Al5La4Sr (P42/mbc, #135); ML-r²SCAN; shear modulus G: 28.1 GPa
PbAg3Li3Br4Cl4 (Fm-3m, #225); ML-r²SCAN+rVV10; shear modulus G: 12.3 GPa
Ni7Gd2 (R-3m, #166); ML-r²SCAN; shear modulus G: 63 GPa
K2BaPuO6 (P21/c); ML-r²SCAN+rVV10; shear modulus G: 23.5 GPa
Zn8TaTi3 (P3m1, #156); ML-r²SCAN; shear modulus G: 83 GPa
GaCsSiSe3 (Cm, #8); ML-r²SCAN+rVV10; shear modulus G: 11.1 GPa
Y4ZrAs5 (I4/m); ML-r²SCAN; shear modulus G: 62 GPa
CrSc6S8 (I4/mmm, #139); ML-r²SCAN; shear modulus G: 57 GPa
SbVF4 (C2/m); ML-r²SCAN+U; shear modulus G: 16.2 GPa
CsH2TlSiO4 (Ima2, #46); ML-r²SCAN+rVV10; shear modulus G: 13.8 GPa
CuAsN4 (P21, #4); ML-r²SCAN; shear modulus G: 14.3 GPa
Bi2Sc3 (P-3m1, #164); ML-r²SCAN+rVV10; shear modulus G: 29.9 GPa